Values estimated by a neural network for known or invented materials

Tl2ThTe3 in C2/m | ML-DFT-r2SCAN | r2SCAN electronic dielectric constant: 9.3
Sr2PtSb2 in C2/m | ML-r²SCAN+rVV10 | predicted band gap: 0.00 eV
RuP2 in P21/c, P and Ru on each other's sites, charge: 0 | ML-DFT-r2SCAN | antisite pair formation energy (nearby sites): 4.77 eV
LuInZr2N2 in P63/mmc, neutral N vacancy, N-rich | ML-DFT-r2SCAN | ΔE_f: 4.54 eV
film of C2/m NbAs2(001) on Fm-3m SrS(100) | ML-r²SCAN+rVV10 with HSE06 band edges (remark: this method failed a lab check) | n-SBH: 0.80 eV
Ti host with La solute at T = 600 K | ML-DFT-r2SCAN | free energy of grain boundary segregation: -0.44 eV
Pnma CaTiO3(010) on P42/mnm SnO2(100), fit 2 | ML-r²SCAN+rVV10 (remark: this method failed a lab check) | interfacial work of separation: 1.42 J/m^2
a-Y0.6Ba0.4O1.11N0.12 deposited on Si | ML-r²SCAN with hybrid band edges (remark: a learned potential made the glass; this method failed a lab check) | conduction band discontinuity (Y0.6Ba0.4O1.11N0.12 relative to Si): 1.02 eV
P41212 SiO2(001) grown on Pnma Ca2GeO4(100) | ML-r²SCAN+rVV10 with HSE06 band edges | valence-band edge of SiO2 above that of Ca2GeO4: -1.03 eV
Ca4GdCu3O9 in Pm-3n | ML-DFT-HSE06 | predicted band gap: 0.00 eV
Pt3Ge5 in P63/mmc | ML-DFT-r2SCAN | predicted band gap: 0.00 eV
1L BiOCl/Pb(110) | ML-r²SCAN+rVV10 | unrelaxed W_sep: 0.28 J/m^2
Ta63NbN64 in Fm-3m | ML-DFT-r2SCAN | shear modulus: 160 GPa
Ca3Co2Si4O14(0 0 1) surface in Cm | ML-r²SCAN+U | ionization potential (IP): 6.36 eV
monolayer SnS on TiN(110) | ML-r²SCAN+rVV10 | unrelaxed W_sep: 3.32 J/m^2
Ti10Mn14Ge3As10 in Cm | ML-DFT-r2SCAN | heat of formation: -0.59 eV/atom
Be8Se7S in F-43m, interstitial Be (Be_i) diffusion, ion charge: 2, path: the easiest | ML-HSE06 on a learned potential's paths | migration energy: 0.65 eV
IrTeI in P21/m | ML-r²SCAN and r²SCAN+rVV10 | low-frequency dielectric constant: 13.8
Sc4Po3SCl4 in Pm | ML-r²SCAN+D4 | predicted band gap: 0.86 eV
Be(0001) on MoN-ended MoN(11−20) (δ-MoN structure) | ML-r²SCAN+rVV10 (remark: this method failed a lab check) | interfacial work of separation: 3.25 J/m^2
Co4Ir5 in Immm, neutral Co monovacancy, under cobalt-rich conditions | ML-DFT-r2SCAN | ΔE_f: 1.68 eV
Li2IrGe(1 1 0) surface in F-43m | ML-DFT-r2SCAN | work function: 3.79 eV
ZnxCd1−xSe (x = 0.125)/AlAs1−xSbx (x = 0.875) heterojunction (substrate: InP(001)) | ML-HSE06 + SOC (remark: this method failed a lab check) | valence-band edge of Zn0.125Cd0.875Se above that of AlAs0.125Sb0.875: -1.24 eV
Ho2MgSe4 in Fd-3m | ML-r²SCAN+rVV10 | average lattice thermal conductivity κ_L at 300 K without isotope scattering (Boltzmann transport equation, r2SCAN): 5.2 W/m·K
double-layer VOI2 | ML-r²SCAN+rVV10 (remark: this method failed a lab check) | work of adhesion: 0.258 J/m^2
Ba3PrRhO6 in R-3c, interstitial Ba (Ba_i) diffusion, ion charge: 2, path: the easiest | ML-HSE06 on a learned potential's paths | migration energy: 0.34 eV
1L PtTe2/Sn(101) | ML-r²SCAN+rVV10 with HSE06 band edges (remark: this method failed a lab check) | n-SBH: 0.70 eV
crystalline VZrN2 deposited on a-HfO2 | ML-DFT-r2SCAN (remark: a learned potential made the glass) | rigid work of separation: 2.11 J/m^2
Ba2SrH4Cl2 in I4/mmm, (110) surface | ML-r²SCAN+rVV10 | specific surface energy: 0.48 J/m^2
1L α-In2Se3 (octahedral In down)/Sn(100) | ML-r²SCAN+rVV10 | unrelaxed W_sep: 0.46 J/m^2
ScFe2NiPd4Au in P3121 | ML-DFT-r2SCAN | shear modulus: 50 GPa
Se0.51Sb0.18Ge0.16S0.15 glass | an ML model of a learned potential | density ρ: 4.25 g/cm3